Output of a DFT surrogate for known or invented materials (not simulated directly)

Crystal	Symmetry	System	Functional	Remark	Result
Tm2Ni2Ge	P4/mbm, No. 127	-	ML-DFT (r2SCAN)	-	bulk resistivity at room temperature 31.6 uOhm cm
CaYF5	C2/c, No. 15	La atom occupying an Y lattice site	ML-r2SCAN with HSE06 band edges	further charges may be stable	acceptor ionization energy (0/1-) 8.81 eV
Co2Si on ZnO(000-1)	-	-	ML-DFT (r2SCAN)	-	γ_int 1.15 J/m2
amorphous Au63Si37 oxynitride with 22% N	-	-	ML-r2SCAN with HSE06's shift	a learned potential made the glass; this method failed a lab check	predicted optical band gap (Tauc) 2.96 eV
AlCu2Ag2Pt3	P4/mmm, No. 123	-	ML-DFT (r2SCAN)	-	bulk resistivity at room temperature 4.9 uOhm cm
Pd7Al13	P3m1, No. 156	(10-12) face	ML-DFT (r2SCAN)	-	meta-GGA (r2SCAN) adsorption energy for *H -0.28 eV
Pa3Rh3Sb4	I-43d, No. 220	Eu atom occupying a Sb lattice site, at the defect's most favorable μ limit	ML-r2SCAN with HSE06 band edges	further charges may be stable	defect formation energy at mid-gap 1.80 eV
amorphous As60Al35Y5 oxynitride with 6% N	-	-	ML-hybrid DFT (HSE06)	a learned potential made the glass	predicted band gap including tail states 4.33 eV
TiCu on AlGaSb2(001)	-	-	ML-r2SCAN with HSE06 band edges	this method failed a lab check	φBn 0.41 eV
SrVO2(PO4)	P21/c, No. 14	(001) face, from the bulk band edges	ML-DFT (r2SCAN)	-	ionization potential (IP) 7.70 eV
osmium(10-10)/1L zirconium trisulfide	-	-	ML-r2SCAN+rVV10	-	work of separation without relaxation 4.11 J/m2
Ni2In3 on ZnSe(001)	-	-	ML-r2SCAN with HSE06 band edges	this method failed a lab check	φBn 1.03 eV
InxGa1−xAs (x = 0.4375)–Hg0.1875Zn0.8125S0.5Se0.5 heterointerface, coherently strained to (001)-oriented In0.375Al0.625As	-	-	ML-HSE06 + spin-orbit coupling	this method failed a lab check	valence band offset Ev(In0.4375Ga0.5625As) − Ev(Hg0.1875Zn0.8125S0.5Se0.5) 0.77 eV
platinum(100)/1L germanium selenide	-	-	ML-r2SCAN+rVV10 with HSE06 band edges	this method failed a lab check	φBn 0.82 eV
CaO2	Pnma	-	ML-r2SCAN+U	-	predicted band gap 3.22 eV
CsAgCrO4	P21/m, No. 11	-	ML-DFT (r2SCAN)	-	hole effective mass 5.4 m0
amorphous 72.4La2O3·27.6HfO2	-	-	ML-DFT (r2SCAN)	a learned potential made the glass	static k value 25.9
elemental tin (Sn)	I41/amd, No. 141	dilute solid solution of cobalt	ML-DFT (r2SCAN)	-	impurity solution energy relative to its pure element 1.30 eV
Cs2Mo2O7	C2/m	at 300 K	ML-DFT (r2SCAN)	-	monoisotopic lattice thermal conductivity 0.64 W m⁻¹ K⁻¹
amorphous Fe57Y8Si11B24	-	-	ML-DFT (r2SCAN)	a learned potential made the glass	ρ 6.32 g/cm^3
ordered Zn0.5Mg0.5F2	P21/c, No. 14	-	ML-hybrid DFT (HSE06)	-	predicted band gap 7.32 eV
ZrMoC2	I41/amd	-	ML-DFT (r2SCAN)	-	enthalpy of formation -0.43 eV atom⁻¹
Al5Ge2Te2	Cmce, No. 64	Al_i migration, path: the easiest	ML-r2SCAN on a learned potential's paths	-	migration barrier 0.52 eV
amorphous Sb9S91	-	-	ML-r2SCAN with HSE06's shift	a learned potential made the glass; this method failed a lab check	predicted optical band gap (Tauc) 2.15 eV
Sc3P2S	P63/mmc	(10-12) surface	ML-DFT (r2SCAN)	-	E_vac − EF 3.16 eV
amorphous Si0.55Ta0.34Al0.11O1.435N0.453	-	-	an ML model of a learned potential	-	ρ 4.37 g/cm^3
CrFeNiGa	Pmc21, No. 26	(010) face	ML-DFT (r2SCAN)	-	surface energy σ 1.92 J/m2
Ti5Sn3N	P63/mcm, No. 193	-	ML-DFT (r2SCAN)	-	G-modulus 79 GPa
CrSnSbO6	P42nm, No. 102	-	ML-hybrid DFT (HSE06)	-	predicted band gap 3.51 eV
LiNH3Cl homobilayer	-	-	ML-r2SCAN+rVV10	this method failed a lab check	work of adhesion 0.358 J/m2
Ti3Rh5 on CdZnTe2(001)	-	-	ML-DFT (r2SCAN)	-	γ_int 0.98 J/m2